formula, symmetry, theory, r2SCAN gap with SOC [eV]
tetragonal Rb2NaZn2F7, "I4/mmm, tetragonal", ML-r²SCAN+SOC, 4.8